Surrogate-model predictions

film of HgPo(100) on Ta2AlC(0001); estimated r2SCAN+rVV10; work of separation: 3.06 J/m²
P-6m2 LiPd(10-11) on I-42d CuGaSe2(101); estimated r2SCAN+rVV10 (remark: this method failed a lab check: work of separation); work of separation: 1.62 J/m²